These calculated values have been blurred a little, so none is exact.

For Cu as an interstitial at the interface of Al0.25Ga0.75N on GaN(0001) (0.95×10¹⁴ per cm²), we find the approximate r²SCAN impurity segregation energy (interface minus bulk Al0.25Ga0.75N) to be -0.11 eV.
If approximate r²SCAN+rVV10 with HSE06 band edges is used for Fm-3m Na2O(111) on F-43m AlP(111)A, the resulting conduction-band edge of Na2O above that of AlP is -1.21 eV.
According to approximate PBE0, the pair binding energy for C_O^{•} + F_i′ -> (C_O-F_i)^{×} (positive means attraction) for the (C_O–F_i) defect complex in monoclinic ZrO2 (remark: C_O–F_i(0) can rearrange into a lower defect; the host may rearrange around C_O–F_i(0); C_O–F_i can rearrange into a lower defect; F_i can rearrange into a lower defect) equals 1.5 eV.
If you need the energy at the top of the highest solute-atom jump for diffusion of the Sc_Zn-v_Zn complex in zinc-blende ZnTe (F-43m, singly negative), approximate HSE gives 0.41 eV.
Checked the approximate r²SCAN solute segregation energy at the strongest trapping site for Bi solute in Ta at 700 K and got about -0.75 eV.
Next is Tl in place of Ge or Si at the interface of Si0.75Ge0.25 on Si(001) (0.84×10¹⁴ per cm²) (remark: the alloy is an ordered stand-in), where approximate r²SCAN puts the impurity segregation energy (interface minus bulk Si0.75Ge0.25) at 0.12 eV.
Based on approximate r²SCAN+rVV10 with HSE06 band edges, the valence-band edge of WTeSe above that of MoSTe for 1L-MoSTe/1L-WTeSe (remark: this method failed a lab check: barrier for holes) is estimated at about -0.29 eV.
Density functional theory with approximate r²SCAN puts the migration barrier in the (0 0 1) plane for As migration by the interstitial mechanism in GaN (P63mc, wurtzite, charge +3) at 0.91 eV.
